For Dy2Ru3O9, the room-temperature ML-estimated energy of formation is -2.24 eV/at..
For Co17Ge4, the room-temperature ML-estimated energy of formation is -0.13 eV/at..
For Au2P, the room-temperature ML-estimated energy of formation is -0.01 eV/at..
For K3HCl2O9, the room-temperature ML-estimated energy of formation is -0.92 eV/at..
For Zn10Te8Ru3Se8, the room-temperature ML-estimated energy of formation is -0.53 eV/at..
For OCl2, the room-temperature ML-estimated energy of formation is -0.04 eV/at..
For Cs3Cu2Cl7, the room-temperature ML-estimated energy of formation is -1.59 eV/at..
For ScBH3ClO4, the room-temperature ML-estimated energy of formation is -2.16 eV/at..